Estimates for ideal, clean interfaces

## KZnF3(100)/Rb2CaH4(001)
surrogate r2SCAN+rVV10 results
work of interfacial separation: 0.56 J m-2

## MnF2(101)/hexagonal Si3N4(10-10)
surrogate r2SCAN+rVV10 results
work of interfacial separation: 1.67 J m-2

## Ga(010) on ZnO(10−10) (wurtzite structure)
surrogate r2SCAN+rVV10 results
remark: this method failed a lab check: a work of adhesion's change between two substrates
work of separation (WoS): 1.52 J m-2

## Sr(001) on Y-ended YB2(11−21) (aluminium diboride structure)
surrogate r2SCAN+rVV10 results
remark: this method has passed no lab check, and failed one on pairs that react
work of separation (WoS): 1.05 J m-2

## PtSn(10-10)/MgV2O6(10-1)
surrogate r2SCAN+rVV10 results
remark: this method failed a lab check: work of separation
work of interfacial separation: 0.6 J m-2

## ZnAl2O4(110)/ilmenite-type CaSnO3(10-14)
surrogate r2SCAN+rVV10 results
work of interfacial separation: 2.14 J m-2

## I41/amd Sn(110) on Pnma LaAsTe(101)
surrogate r2SCAN+rVV10 results
remark: this method failed a lab check: work of separation
work of interfacial separation: 0.87 J m-2

## KBr(100)/Bi4Si3O12(100)
surrogate r2SCAN+rVV10 results
work of interfacial separation: 0.51 J m-2

## Sc5Ge3(10-10)/ZrOS(110)
surrogate r2SCAN+rVV10 results
remark: this method failed a lab check: work of separation
work of interfacial separation: 2.31 J m-2

## Ca2Ge(100)/CdTe(100)
surrogate r2SCAN+rVV10 results
work of interfacial separation: 1.08 J m-2

## Fm-3m VN(100) on P63/mmc La(0001)
surrogate r2SCAN+rVV10 results
work of interfacial separation: 2.05 J m-2

## CdBr2(0001)/CaCd2As2(0001)
surrogate r2SCAN+rVV10 results
work of interfacial separation: 0.27 J m-2

## Na(100)/NiMnSb(100)
surrogate r2SCAN+rVV10 results
work of interfacial separation: 1.52 J m-2

## Cu3Au(111) on Pd-ended PdCoO2(0001) (delafossite structure)
surrogate r2SCAN+rVV10 results
remark: this method has passed no lab check, and failed one on pairs that react
work of separation (WoS): 3.87 J m-2

## SrSn(111)/TcP3(100)
surrogate r2SCAN+rVV10 results
remark: this method failed a lab check: work of separation
work of interfacial separation: 1.39 J m-2

## Rh(111) on TaC(110)
surrogate r2SCAN+rVV10 results
remark: this method has passed no lab check, and failed one on pairs that react
work of separation (WoS): 5.27 J m-2

## Y2C(0001)/Pt(111)
surrogate r2SCAN+rVV10 results
work of interfacial separation: 4.7 J m-2

## cubic ZnS(110)/CsS(011)
surrogate r2SCAN+rVV10 results
work of interfacial separation: 0.25 J m-2

## SrPd2(111)/BiTaO4(010)
surrogate r2SCAN+rVV10 results
remark: this method failed a lab check: work of separation
work of interfacial separation: 2.58 J m-2

## In(101)/CuTe(001)
surrogate r2SCAN+rVV10 results
work of interfacial separation: 0.45 J m-2

## ErSb(100)/AgInSe2(110)
surrogate r2SCAN+rVV10 results
remark: this method failed a lab check: work of separation
work of interfacial separation: 0.77 J m-2

## AuSn(10-10)/VN(100)
surrogate r2SCAN+rVV10 results
work of interfacial separation: 0.96 J m-2

## Ir(001) on ZrC(001)
surrogate r2SCAN+rVV10 results
remark: this method has passed no lab check, and failed one on pairs that react
work of separation (WoS): 3.85 J m-2

## AcH2(111)/cubic LaAlO3(110)
surrogate r2SCAN+rVV10 results
remark: this method failed a lab check: work of separation
work of interfacial separation: 1.19 J m-2

## P6/mmm SrPd5(10-10) on Fm-3m PbSe(100)
surrogate r2SCAN+rVV10 results
remark: this method failed a lab check: work of separation
work of interfacial separation: 1.75 J m-2

## Be(0001) on SrO-terminated SrTiO3(001)
surrogate r2SCAN+rVV10 results
remark: this method failed a lab check: a work of adhesion's change between two substrates
work of separation (WoS): 1.04 J m-2

## P63/m Ti3Se4(10-10) on I4/mcm Ta5Si3(101)
surrogate r2SCAN+rVV10 results
work of interfacial separation: 2.33 J m-2

## CaP(10-10)/SrNb2O6(010)
surrogate r2SCAN+rVV10 results
work of interfacial separation: 1.2 J m-2

## LaSeF(10-10)/Rb2HgO2(001)
surrogate r2SCAN+rVV10 results
work of interfacial separation: 0.38 J m-2

## NiB(110)/XeF2(101)
surrogate r2SCAN+rVV10 results
remark: this method failed a lab check: work of separation
work of interfacial separation: 1.08 J m-2

## ZnO(11-20)/ScTaO4(11-1)
surrogate r2SCAN+rVV10 results
work of interfacial separation: 1.27 J m-2

## Mg2NF(101)/Sr3BiN(100)
surrogate r2SCAN+rVV10 results
work of interfacial separation: 0.81 J m-2